Surrogate-model predictions for real and hypothetical materials (not calculations):

CrSi deposited on Si(111), with Ge segregated at the interface by ML-r2SCAN with HSE06 band edges (remark: this method failed a lab check) => n-SBH 0.5 eV
platinum niobium telluride (Pt$_{2}$NbTe$_{4}$) (Pbam, orthorhombic) by ML-DFT-HSE06 => estimated energy gap 0.0 eV